* rhombohedral La4Ti3O12 (space group R-3, No. 148): ML-r²SCAN+U and HSE06 static permittivity 55.5
* SrCa3Mn2O8 (space group P4mm): ML-r2SCAN static permittivity 25.4
* orthorhombic K3Na4LaBr2O4 (space group Pnnm, No. 58): ML-r2SCAN static permittivity 10.9
* cubic LiBr (lithium bromide) (space group Fm-3m, No. 225): ML-r²SCAN and r²SCAN+rVV10 static permittivity 14.1